Neural-network predictions for real and hypothetical materials (not calculations):

Formula	Space group	Functional	Remark	Highest-frequency Γ mode without LO–TO splitting [cm⁻¹]
FeNiSb	P4/nmm	ML-r2SCAN meta-GGA	without LO-TO splitting	250
Y3MoN5	P21/m	ML-r2SCAN meta-GGA	without LO-TO splitting	910
In3TaO4	P63	ML-r2SCAN meta-GGA	without LO-TO splitting	830
CoGaScO4	P4122	ML-r2SCAN+U	without LO-TO splitting	686
BiGaIrO6	P63/mmc	ML-r2SCAN meta-GGA	without LO-TO splitting	692
CsCoF3	R-3c	ML-r2SCAN+U	without LO-TO splitting	451
MnAlTlFe4Se6	P2/m	ML-r2SCAN meta-GGA	without LO-TO splitting	337
VLiP	Pnma	ML-r2SCAN meta-GGA	without LO-TO splitting	478
Ba2SrCuF8	P-1	ML-r2SCAN+rVV10	without LO-TO splitting	480
SrCaTe4	P4/nbm	ML-r2SCAN+rVV10	without LO-TO splitting	205
Na10SrCd12P6Pt3	I-43m	ML-r2SCAN meta-GGA	without LO-TO splitting	290
HfCuSi	P21/m	ML-r2SCAN meta-GGA	without LO-TO splitting	386
SrCa2F6	P-31m	ML-r2SCAN+U	without LO-TO splitting	424
Fe4(PO4)3	P21	ML-r2SCAN+U	without LO-TO splitting	1163
TaMo3	Fm-3m	ML-r2SCAN meta-GGA	without LO-TO splitting	237
AgZn3F7	P-1	ML-r2SCAN meta-GGA	without LO-TO splitting	496
TiMgO3	Pna21	ML-r2SCAN+rVV10	without LO-TO splitting	814
Mo2W3S10	Pca21	ML-r2SCAN+rVV10	without LO-TO splitting	475
LuSc3O6	R-3m	ML-r2SCAN meta-GGA	without LO-TO splitting	670
CaMoTeO6	P-31c	ML-r2SCAN meta-GGA	without LO-TO splitting	749
Ra12Hf6Zr5TiO36	C2/m	ML-r2SCAN meta-GGA	without LO-TO splitting	800
Be2Ge2SbAs3	C2	ML-r2SCAN meta-GGA	without LO-TO splitting	521
RuSbO3	R-3c	ML-r2SCAN+U	without LO-TO splitting	643
Ba3Ti3Zn3SiSe15	P21/m	ML-r2SCAN+rVV10	without LO-TO splitting	463
NpCd3Ni6S11	Cc	ML-r2SCAN meta-GGA	without LO-TO splitting	368
Ga2Mo3O12	Fd-3	ML-r2SCAN meta-GGA	without LO-TO splitting	1031
Sr2ThSn3Te4P2S8	Cc	ML-r2SCAN+rVV10	without LO-TO splitting	526
Zn2TeS	Pna21	ML-r2SCAN+rVV10	without LO-TO splitting	305
Cu2InBTe4	I-4	ML-r2SCAN meta-GGA	without LO-TO splitting	487
BiPO4	P21/c	ML-HSE06 hybrid DFT	without LO-TO splitting	1114
SrNb2Se6	C2/m	ML-r2SCAN meta-GGA	without LO-TO splitting	280
TlCoCl3	Pbca	ML-r2SCAN+U+rVV10	without LO-TO splitting	304